Machine-learning estimates, not calculations

surrogate HSE06 hybrid DFT gives the As_O–O_i pair in monoclinic HfO2 (P21/c, no. 14) a pair binding energy for neutral pair from neutral constituents (energy cost of separating the pair) of 2.71 eV.